Rough figures, taken from calculations and perturbed at random.

Property: metastable (3-/4-) thermodynamic transition level below the conduction band edge; system: interstitial H next to interstitial N in wurtzite AlN (P63mc) (remark: H_i–N_i(-4) may not be converged); approximate hybrid DFT (HSE06) value: 1.35 eV.
Entry for a vacancy of Zn next to interstitial H in zinc-blende ZnS (F-43m): approximate hybrid DFT (HSE06) metastable (0/-) thermodynamic transition level below the conduction band edge = about 2.63 eV.
Q: What is the approximate hybrid DFT (HSE06) metastable (2+/+) thermodynamic transition level below the conduction band edge for N on C's site next to P on Si's site in 3C-SiC (F-43m)? A: about 0.4 eV.
Within approximate hybrid DFT (HSE06), the metastable (3-/4-) thermodynamic transition level below the conduction band edge for Zr on Si's site next to a vacancy of Si in alpha-quartz SiO2 (P3221) (remark: Zr_Si–v_Si(-4) can rearrange into a lower defect; Zr_Si–v_Si(-4) has rearranged away from the named sites; Zr_Si–v_Si(-4) may not be converged; Zr_Si–v_Si can rearrange into a lower defect) comes to about 2.10 eV.
The table lists the approximate hybrid DFT (HSE06) metastable (-/2-) thermodynamic transition level below the conduction band edge for a defect pair of germanium substituting for silicon and titanium substituting for silicon in β-silicon nitride as about 0.39 eV.
Q: What is the approximate hybrid DFT (HSE06) metastable (-/2-) thermodynamic transition level below the conduction band edge for a silicon divacancy in 3C-silicon carbide (F-43m, cubic) (remark: v_Si–v_Si(-2) can rearrange into a lower defect)? A: about 0.4 eV.
The table lists the approximate hybrid DFT (HSE06) metastable (0/-) thermodynamic transition level below the conduction band edge for S on N's site next to interstitial N in wurtzite AlN (P63mc) as about 0.60 eV.
If you need the metastable (+/0) thermodynamic transition level below the conduction band edge for a defect pair of hydrogen at an interstitial site and oxygen at an interstitial site in silicon, approximate hybrid DFT (HSE06) gives 0.46 eV.
The metastable (+/0) thermodynamic transition level below the conduction band edge for Si on Al's site next to Zr on Al's site in alpha-Al2O3 (R-3c), according to approximate hybrid DFT (HSE06), is about 2.8 eV.
Approximate hybrid DFT (HSE06) predicts the metastable (+/0) thermodynamic transition level below the conduction band edge for interstitial Cu in alpha-quartz SiO2 (P3221) to be 1.37 eV.
The approximate hybrid DFT (HSE06) number for the metastable (2-/3-) thermodynamic transition level below the conduction band edge of Si on Zr's site next to a vacancy of Zr in monoclinic ZrO2 (P21/c) is 4.01 eV.
The approximate hybrid DFT (HSE06) data give the metastable (+/0) thermodynamic transition level below the conduction band edge for a defect pair of carbon substituting for oxygen and scandium substituting for zirconium in baddeleyite (zirconia) as 2.0 eV.
Density functional theory with approximate hybrid DFT (HSE06) puts the metastable (2+/+) thermodynamic transition level below the conduction band edge for a defect pair of nitrogen substituting for oxygen and silicon substituting for hafnium in hafnium oxide (Pca2₁, orthorhombic) at 3.9 eV.
The metastable (+/0) thermodynamic transition level below the conduction band edge that approximate hybrid DFT (HSE06) assigns to a defect pair of oxygen substituting for arsenic and silicon substituting for gallium in gallium arsenide is about 0.9 eV.
This section concerns a defect pair of fluorine substituting for oxygen and zinc substituting for aluminum in α-alumina, whose metastable (-/2-) thermodynamic transition level below the conduction band edge in approximate hybrid DFT (HSE06) is 1.31 eV.
Result for a defect pair of magnesium substituting for hafnium and hydrogen at an interstitial site in monoclinic hafnium oxide, approximate hybrid DFT (HSE06) level, metastable (2-/3-) thermodynamic transition level below the conduction band edge: about 2.2 eV.
